Rough figures, taken from calculations and perturbed at random

formula	symmetry	case	theory	result
HfO2	No. 29	V_O-Si_Hf pair	approximate hybrid DFT (HSE06)	transition level below conduction band (+1/0) 1.56 eV
4H-SiC	-	point defect Ti_Si	approximate hybrid DFT (HSE06)	transition level above valence band (0/-1) 3.52 eV